Task: estimate the ML-r2SCAN+rVV10 with HSE06 band edges result for tetragonal germanium dioxide (110) covered by LuIr2 (110) (remark: this method failed a lab check).
Answer: p-SBH 3.43 eV

Task: estimate the ML-r2SCAN+rVV10 with HSE06 band edges result for AlGaAs2 (112) [zincblende (110)] covered by cobalt aluminide (111) (remark: this method failed a lab check).
Answer: p-SBH 0.91 eV

Task: estimate the ML-r2SCAN+rVV10 with HSE06 band edges result for BBO (11-20) covered by LaRh2 (100) (remark: this method failed a lab check).
Answer: p-SBH 5.01 eV

Task: estimate the ML-r2SCAN+rVV10 with HSE06 band edges result for CaMg2As2 (10-11) covered by Mo3Ga (111) (remark: this method failed a lab check).
Answer: p-SBH 1.26 eV